Values estimated by a neural network for known or invented materials.

We ran ML-r2SCAN+rVV10 with HSE06 band edges on cobalt at the zinc position (Co_Zn) in Sr2Zn3Se5 (I-4m2) (remark: further charges may be stable) and found that its transition level ε(+/0) measured from the VBM is 0.2 eV. We ran ML-r2SCAN with HSE06 band edges on a native oxygen interstitial (O_i) in SrTeO3 (P21/m) (remark: further charges may be stable) and found that its transition level ε(+/0) measured from the VBM is 0.8 eV.